Estimates, from a fitted model

For each compound: ML-estimated melting point [kelvins]; ML-estimated Debye characteristic temperature [K]; ML-estimated thermal conductivity [W/(m K)]
F3K2N3O5Ru: 540, 220, 1.09
AgAs2Mn3 (Pnma, orthorhombic): 1257, 250, 2.03
F15K7Zr2: 1116, 310, 1.20
SrBe2As2: 1825, 390, 8.7
Al2Cu5: 1241, 370, 127
Fe11LuV: 1584, 390, 13.2
TlSnI3: 575, 110, 0.300
Br3N: 249, 120, 1.33
Pc F8MnSb2: 659, 230, 0.85
Fm-3m Na3LaI6: 789, 130, 0.52
Cs2W2I4O17: 854, 210, 0.89
HgS2: 818, 190, 1.50
PbSc2: 1889, 260, 3.90
Tm2Cd5Ge4: 1052, 250, 7.7
P3S2Sb2: 752, 220, 2.43
Sn3H10: 186, 180, 6.5
Mn6Mg7: 1157, 380, 10.8
Ge0.98Sn0.02S: 865, 270, 1.69
Mn3O12Sc2W: 1708, 560, 3.76
CaPtCl6: 680, 170, 1.24
BePt (Pm-3m, cubic): 2086, 350, 65
Sc5Sn2: 1921, 320, 2.65
BaNi2: 1161, 180, 11.0
InCl3: 681, 170, 1.69